Surrogate-model predictions

Within ML-predicted r²SCAN+rVV10, Fm-3m ThSe (100)/P63/mmc Ru (10-11) is found to have a work of separation per unit area of 3.1 J/m².

C2/m NbAs2(20-1) on I4/mmm In(101) was studied in ML-predicted r²SCAN+rVV10, where its work of separation per unit area equals 1.4 J/m².

Within ML-predicted r²SCAN+rVV10, Pd2Si (0001) (Fe2P type) with a Cu3Au (111) overlayer (remark: this method has passed no lab check, and failed one on pairs that react) is found to have an interface separation energy of 2.7 J/m².

P41212 SiO2 (100)/Pbcm TlF (100) was studied in ML-predicted r²SCAN+rVV10, where its work of separation per unit area equals 0.8 J/m².